FeTi13O28 (space group C2/m) was studied in ML-r2SCAN+U, where its enthalpy of formation equals -3.2 eV/atom.
S on As's site in HgAs4 (space group P212121) (in the growth that favours it most) was studied in ML-r2SCAN with HSE06 band edges (remark: further charges may be stable), where its energy of defect formation with the Fermi level at the gap centre equals 1.0 eV.
a crystalline Bi₃Au gate electrode on a-HfSiO₄ was studied in ML-r2SCAN meta-GGA (remark: a learned potential made the glass; this method failed a lab check), where its gate electrode EWF equals 4.5 eV.
the interface between TiN(001) and Sn-terminated CaSnO₃(010) was studied in ML-r2SCAN+rVV10 with HSE06 band edges, where its n-type barrier height equals 0.5 eV.
Ga₅GeIr₂Pd₃ (space group F-43m, No. 216) was studied in ML-r2SCAN meta-GGA, where its compression modulus equals 160 GPa.
Within ML-r2SCAN meta-GGA, amorphous SiO2/HfO2 with an oxide layer of 75% Tb and 25% Nb (remark: a learned potential made the glass; this method failed a lab check; the HfO2 is largely crystalline) is found to have a threshold-voltage change (ΔVTH) of -0.29 V.
Within ML-r2SCAN+D4, the (10-14) facet of SmScS₂ (space group R-3m, No. 166) is found to have a work function Φ of 2.5 eV.
Within ML-r2SCAN meta-GGA, largely disordered Al3Lu on amorphous SiO2 (remark: a learned potential made the glass; this method failed a lab check) is found to have a gate electrode EWF of 3.6 eV.
A neutral Ag vacancy in Ce₇CuAg₈Ir₇Rh (space group Cmmm, No. 65) (Ag-rich) was studied in ML-r2SCAN meta-GGA, where its formation energy equals 0.6 eV.
Within ML-PBEsol with spin–orbit coupling, ScRh₃Au₃ (space group Amm2, No. 38) is found to have an intrinsic resistivity at 300 K of 32 μΩ·cm.
a crystalline HfWC₂ gate electrode on a-HfO₂, with 4.5 interfacial O atoms per nm² was studied in ML-r2SCAN meta-GGA (remark: a learned potential made the glass; this method failed a lab check), where its gate electrode EWF equals 3.9 eV.
Na₂BaCa₆Ti₆O₂₀ (space group R-3, No. 148) was studied in ML-r2SCAN+U, where its enthalpy of formation equals -3.3 eV/atom.
Within ML-r2SCAN+rVV10, a Sn(101) contact to ML HfSe₂ is found to have an unrelaxed W_sep of 0.4 J m-2.
Within ML-r2SCAN meta-GGA, a TiW gate electrode on a-ZrO₂ (remark: a learned potential made the glass) is found to have a rigid work of separation of 4.1 J m-2.
Within ML-r2SCAN meta-GGA, ordered PdSn₀.₅Si₀.₅ (space group P2₁/m, No. 11) is found to have a compression modulus of 129 GPa.
Within ML-r2SCAN+rVV10 on a learned potential's paths, Te vacancy hopping in GeTe (space group Pnma, No. 62) (ion charge: -2, path: the easiest) is found to have a migration barrier of 0.5 eV.
Within ML-BEEF-vdW, on RPBE's structures, the (11-20) facet of Th₅Pb₃Ge (space group P6₃/mcm, No. 193) is found to have a BEEF-vdW oxygen adsorption energy E_ads of -3.0 eV.
Within ML-r2SCAN meta-GGA, SiGeB₂Se₂ (space group Pa-3, No. 205) is found to have a clamped-ion permittivity ε∞ computed with the r2SCAN functional of 10.
Hf₇Zr₂N₉ (space group C2, No. 5) was studied in ML-PBEsol with spin–orbit coupling, where its intrinsic resistivity at 300 K equals 19 μΩ·cm.
C and Os on each other's sites in Mo3Os2SiC (space group P63mc) (charge: 0) was studied in ML-r2SCAN meta-GGA, where its formation energy of a close antisite pair equals 4.8 eV.
amorphous B₀.₅₅Al₀.₄₅O₁.₂₇N₀.₁₆ was studied in ML-r2SCAN meta-GGA (remark: a learned potential made the glass), where its energy of formation (E_form) equals -2.6 eV/atom.
NiP₂TeO₈ (space group Cmcm, No. 63) was studied in ML-r2SCAN+U, where its hole eff. mass equals 4 mₑ.
Within ML-r2SCAN+rVV10, the interface between CoAl(110) and Mo₅Si₃(101) (remark: this method failed a lab check) is found to have an interfacial cleavage energy of 3.9 J m-2.
the In₀.₇₅Ga₀.₂₅As₀.₈₁₂₅P₀.₁₈₇₅/InAlAs (In fraction 0.6875) heterojunction (substrate: InP(001)) was studied in ML-HSE06 with spin–orbit coupling (remark: this method failed a lab check), where its conduction-band edge of In₀.₆₈₇₅Al₀.₃₁₂₅As above that of In₀.₇₅Ga₀.₂₅As₀.₈₁₂₅P₀.₁₈₇₅ equals 0.3 eV.
Within ML-r2SCAN meta-GGA, amorphous ZnO-SnO₂-Ga₂O₃ (molar ratio 44.3:42:13.6) (remark: a learned potential made the glass) is found to have a zero-frequency dielectric constant of 14.
crystalline NbAl on amorphous HfO2 with 4.5 O/nm² between them was studied in ML-r2SCAN meta-GGA (remark: a learned potential made the glass; this method failed a lab check), where its gate electrode EWF equals 3.9 eV.
the Ba₀.₅Pb₀.₅ZrO₃/PbSn₀.₅Ti₀.₅O₃ heterojunction (substrate: KTa₀.₂₅Nb₀.₇₅O₃(001)) was studied in an ML model of a dielectric-dependent hybrid with spin–orbit coupling (remark: this method failed a lab check), where its valence-band edge of Ba₀.₅Pb₀.₅ZrO₃ above that of PbSn₀.₅Ti₀.₅O₃ equals -0.1 eV.
C2/m Al2O3(100) on P63/mmc AgAlO2(10-10) was studied in ML-r2SCAN+rVV10 with HSE06 band edges, where its valence-band edge of Al₂O₃ above that of AgAlO₂ equals -1.0 eV.
Within ML-r2SCAN meta-GGA, HfPdS₂O (space group Ibam, No. 72) is found to have an intraband plasma frequency of 1.4 eV.
cubic InP(110) on a rhombohedral MoS₂(0001) substrate was studied in ML-r2SCAN+rVV10 (remark: this method failed a lab check), where its work of separation (WoS) equals 0.3 J m-2.
Within ML-r2SCAN with HSE06 band edges, C on O's site in YGaTiO5 (space group Pbam) (remark: further charges may be stable) is found to have an ε(0/-1) − Ev of 3.0 eV.
Within ML-r2SCAN meta-GGA, PbBeO₂ (space group Pbca, No. 61) (temperature: 300) is found to have an isotropic average of the lattice thermal conductivity tensor at 300 K without isotopic disorder (phonon Boltzmann equation, r2SCAN meta-GGA) of 1.5 W m⁻¹ K⁻¹.